These calculated values have been blurred a little, so none is exact.

If approximate r2SCAN+rVV10 with HSE06 band edges is used for NiSi2(110)/BiOBr monolayer (remark: this method failed a lab check: a barrier's change between two contacts, against spectra), the resulting Schottky barrier height for holes is 3.12 eV.
For a ScRh/SiGe(110) stack (remark: this method failed its lab check), the approximate r2SCAN with HSE06 band edges Schottky barrier height for holes is about 0.66 eV.
Question: For an OsO2/ZnO(000-1) stack (remark: this method failed its lab check), what is the Schottky barrier height for holes in approximate r2SCAN with HSE06 band edges? Answer: about -0.3 eV.
The table lists the approximate r2SCAN with HSE06 band edges Schottky barrier height for holes for RhGa on GaN(000-1) (remark: this method failed its lab check) as about 1.55 eV.
Question: For a Rh2Ge/AlGaN2(0001) stack (remark: this method failed its lab check), what is the Schottky barrier height for holes in approximate r2SCAN with HSE06 band edges? Answer: about 2.8 eV.
The entry for Ti3SiC2 on ZnO(0001) (remark: this method failed its lab check) records the approximate r2SCAN with HSE06 band edges Schottky barrier height for holes as 4.58 eV.
For cubic TaN(100)/SrHBr(001) (remark: this method failed a lab check: a barrier's change between two metals on one substrate), the Schottky barrier height for holes expected from approximate r2SCAN+rVV10 with HSE06 band edges is about 3.73 eV.
Entry for a crystalline Os3Ta gate on a-HfSiO4 (remark: a learned potential made the glass; doubtful): approximate r2SCAN with HSE06 band edges Schottky barrier height for holes = about 4.1 eV.
Approximate r2SCAN with HSE06 band edges | HfNi2Si2 on 6H-SiC(000-1) (remark: this method failed its lab check) | Schottky barrier height for holes | about 1.5 eV
With exchange and correlation described by approximate r2SCAN+rVV10 with HSE06 band edges, the Schottky barrier height for holes for PdBi2/MoSe2 monolayer (remark: this method failed a lab check: a barrier's change between two contacts, against spectra) is 1.1 eV.
The Schottky barrier height for holes for a largely disordered Al3Ir gate on a-Al2O3, with 2 interfacial O atoms per nm² (remark: a learned potential made the glass; doubtful), according to approximate r2SCAN with HSE06 band edges, is about 4.71 eV.
Note on a ScPd/AlN(10-10) stack (remark: this method failed its lab check): Schottky barrier height for holes with approximate r2SCAN with HSE06 band edges is 2.33 eV.
